Surrogate-model predictions

α-Al2O3, Li atom occupying an Al site paired with substitutional N on the O sublattice; ML-HSE06; reaction energy gain for Li_Al(-2) + N_O(0) → Li_Al–N_O(-2): 0.11 eV
rutile TiO2 (space group P42/mnm), Nb-on-Ti substitution as a nearest neighbour of a single Mg atom replacing Ti; ML-HSE06; binding energy evaluated at mid-gap: 0.12 eV
alpha-quartz SiO2 (space group P3221), Si monovacancy immediately neighbouring Fe substituting for Si; ML-HSE06 (remark: shallow levels aren't counted); transition level below conduction band (+2/+1): 7.49 eV
diamond cubic Si (space group Fd-3m), Ag on Si's site next to Te on Si's site; ML-HSE06 (remark: shallow levels aren't counted); +2/+1 level relative to the VBM: 0.03 eV
zinc-blende ZnS, F occupying one S site as a nearest neighbour of the Be-on-Zn substitution; surrogate HSE06; binding energy (positive if they attract) (Be_Zn(0) + F_S(-1) → Be_Zn–F_S(-1)): 0.36 eV
diamond-cubic Ge, N at a site normally held by Ge directly beside a single F interstitial; ML-HSE06; pair binding energy at total charge 0: 1.13 eV
zinc-blende GaSb, Ge_Ga-O_Sb complex; ML-estimated HSE06; pair binding energy at total charge 0: 0.75 eV
zinc-blende SiC, interstitial F atom as a nearest neighbour of Sc substituting for Si; ML-predicted HSE06 (remark: shallow levels aren't counted); +1/0 ionization level above the VBM: 0.35 eV
rutile SnO2, C on O's site next to interstitial Li; surrogate HSE06; energy released by the reaction C_O(-1) + Li_i(+1) → C_O–Li_i(0): 0.54 eV
2H-WS2 (space group P63/mmc), nearest-neighbour configuration of an extra Na atom between lattice sites and an extra Li atom between lattice sites; ML-estimated HSE06; Fermi-level-dependent binding energy at the valence band's top: -3.43 eV
β-Si3N4, Ge on Si's site next to Te on N's site; ML-HSE06; binding energy (positive if they attract) (Ge_Si(0) + Te_N(+1) → Ge_Si–Te_N(+1)): 0.15 eV
m-ZrO2, In_Zr-Cr_i complex; estimated HSE06; neutral binding energy: 3.87 eV